Approximate values from a learned model

Calculations on Rhᵢ diffusion in tetragonal Ga₁₃Ru₃Rh₆ in I4/mmm (path: the easiest) with ML-r2SCAN on a learned potential's paths yield a migration energy ΔEm of 1.05 eV. With ML-r2SCANh, we obtain for tetragonal FeSiAsP in P4bm (remark: without LO-TO splitting) a maximum zone-center phonon frequency (no LO-TO splitting) of 512 cm^-1. With ML-r2SCAN with HSE06 band edges, we obtain for Se vacancy in NaB3SeO7 in P21/c (remark: further charges may be stable) an ε(+1/0) − Ev of 1.61 eV. With ML-r2SCAN+rVV10, we obtain for monoclinic Sb₂Te₅ (101) in P2₁/c a surface formation energy of 0.23 J m-2. With ML-r2SCAN with HSE06 band edges, we obtain for fluorine at the oxygen position (F(O)) in triclinic CaSi₂O₅ (optimal growth conditions for forming the defect) (remark: further charges may be stable) a formation energy (EF = Eg/2) of 0.53 eV. Calculations on HgInSbSe in R3m with ML-r2SCAN+rVV10 yield a bulk modulus B0 of 45.2 GPa. Calculations on Ti3Ga on GaN(10-10) with ML-r²SCAN yield an interface energy E_int of -0.88 J m-2. Calculations on cubic Ba₃Mg₂Se₅O₂₀ in Fm3̄m (evaluated at temperature T = 300 K) with ML-r²SCAN yield a lattice thermal conductivity without isotope scattering of 1.45 W/m·K.